Hf₅Ga₃O (P6₃/mcm), Ga/Hf site exchange, charge: 0; ML-r2SCAN; formation energy of a pair of neighbouring anti-site defects 3.11 eV